These calculated values have been blurred a little, so none is exact

formula  symmetry  case  theory  remark  result
θ-aluminum oxide  C2/m  Mg_Al–Vac_Al complex  approximate DFT-HSE06  Mg_Al–v_Al(-3) may not be converged; Mg_Al–v_Al(-4) may not be converged; Mg_Al–v_Al can rearrange into a lower defect  Ec − ε(−3/−4) 3.58 eV
rutile germania  -  As_Ge–F_O complex  approximate DFT-HSE06  -  pairing energy (As_Ge^{+1} + F_O^{+1} ⇌ (As_Ge–F_O)^{+2}, positive means attraction) -0.67 eV